# Neural-network predictions (not simulated directly)

Compound	Symmetry	Case	Method	Remark	Result
EuAl2S4	Cccm	Eu and S on each other's sites, charge: 0	ML-r2SCAN+rVV10	-	site-exchange energy for two neighboring atoms 6.49 eV
melt-quenched amorphous Si–B–Al–O–N (28.3 at.% Si, 9.4 at.% B, 3.3 at.% Al, 25.3 at.% O and 33.6 at.% N)	-	-	ML-r2SCAN with HSE06's shift	a learned potential made the glass; this method failed a lab check	estimated optical band gap (Tauc) 4.95 eV